tetragonal Hf3Se2 (001) surface [I4/mmm, No. 139] | ML-r2SCAN | work function Φ 4.00 eV
monoclinic Na2Ge3O7 (001) surface [P21/m, No. 11] | ML-r2SCAN | valence band maximum below the vacuum level 5.95 eV
glassy Al24.8Si16.6O35.2N23.4 | ML-r2SCAN (remark: a learned potential made the glass) | ΔE_f -2.22 eV per atom
Ag(001)/CaSnO3(001) stack | ML-r2SCAN+rVV10 with HSE06 band edges | electron injection barrier 0.89 eV
PbTi0.25Zr0.75O3/SrHf0.5Zr0.5O3 heterojunction on YInO3(001) | an ML model of a dielectric-dependent hybrid + spin-orbit coupling (remark: this method failed a lab check) | conduction-band edge of the second layer above that of the first layer 1.64 eV
monoclinic Y4FeAl (20-1) surface [C2/m, No. 12] | ML-r2SCAN | γ_surf 1.01 J/m^2
Be2Hf3CN4 [P-4m2] | ML-HSE06 | estimated band gap E_g 0.19 eV
monoclinic Pb5SnO8 [P2/m, No. 10] | ML-r2SCAN | average linear thermal expansion coefficient at 300 K 9.3 ×10⁻⁶ K⁻¹
largely disordered HfPt on amorphous HfO2 with 7 O/nm² between them | ML-r2SCAN (remark: a learned potential made the glass) | unrelaxed interfacial separation energy per unit area 4.17 J/m^2
Al2GeTe [I-42d], Co on Al's site, in the growth that favours it most | ML-r2SCAN+rVV10 with HSE06 band edges (remark: further charges may be stable) | ΔH_f (E_F = E_VBM + E_g/2) 2.90 eV
InGaN2 [I-42d], Ni on Ga's site | ML-HSE06 (remark: further charges may be stable) | (1+/0) charge transition level above the VBM 0.22 eV
orthorhombic SnAsP [Pbam, No. 55], As vacancy defect (Vac_As) | ML-HSE06 (remark: further charges may be stable) | (0/1-) charge transition level above the VBM 0.62 eV
hexagonal ScIn2Br9 [P63/m, No. 176] | ML-r2SCAN and r2SCAN+rVV10 | ε_s 6.18
Gd3Ir3Pb8Se2Cl30 [Pm] | ML-r2SCAN+rVV10, quasi-harmonic to first order | r²SCAN orientation-averaged coefficient of linear thermal expansion at 300 K 20.6 ×10⁻⁶ K⁻¹
AlAs/Ga0.4375In0.5625As heterojunction on InP(001) | ML-HSE06 + spin-orbit coupling (remark: this method failed a lab check) | valence-band edge of the first layer above that of the second layer -0.41 eV
Ba24Sr7GeO32 [R3m], at 300 K | ML-r2SCAN | lattice contribution to thermal conductivity in the isotopically pure limit 1.32 W/(m K)
glassy Ti17.8Si14.1Mg5.2O50.3N12.6 | ML-r2SCAN (remark: a learned potential made the glass) | ΔE_f -2.56 eV per atom
triclinic Rb2BaY2Pb2I13Cl [P-1, No. 2] | ML-r2SCAN+rVV10 | conduction-band effective mass 1.41 m_0
monoclinic ReSnF6 [P21, No. 4] | ML-r2SCAN | conduction-band effective mass 18.4 m_0
tetragonal Ba3NpFe2Sn2O11 [I41md, No. 109] | ML-r2SCAN | conduction-band effective mass 3.6 m_0
LaAu4ZnAl2 [R-3m], (0001) surface | ML-r2SCAN | γ_surf 1.10 J/m^2
orthorhombic SrLa3MgScO8 [Amm2, No. 38] | ML-r2SCAN | ion-clamped dielectric constant 4.33
trigonal Ti2V3Zn (02-21) surface [P-3m1, No. 164] | ML-r2SCAN | γ_surf 2.13 J/m^2
hexagonal Hf9W4Co [P63/mmc, No. 194] | ML-r2SCAN | G-modulus 58 GPa